Estimates, from a fitted model

# ML-estimated volume per atom [Å³]; ML-estimated thermal conductivity [W/(m K)]; ML-estimated Debye temperature [K]; ML-estimated bulk modulus B [GPa]
Li4LuP2NO7: 10.5 1.7 508 78
Y5Al3: 26 2.2 299 62
Ce5B2Cl9: 26 1.2 219 39
Sb4Te3I2Cl14: 32 0.52 142 14
YbCuTe2BrO6: 16.6 2.0 245 45
Mn9Fe2Ge8H8O32: 11.0 2.9 457 110
YAg3 (space group Fm-3m, no. 225): 20 44 214 80
Cs3MgTa2Se11: 32 0.54 143 18
AgAsTe6Se16O6F30: 19.0 0.71 160 16
Yb2As9Pt3: 19.5 4.4 251 110
Bi2H6MnO6Si2: 12.9 1.6 273 38
Mo10N29: 12.1 20 452 90
Cs3GaH6: 22 1.2 163 11
Y3.96Zn0.04Cl6O: 24 1.1 258 42
Ga3Te3Cl: 30 1.0 182 25
CsHgPS3: 29 0.53 142 16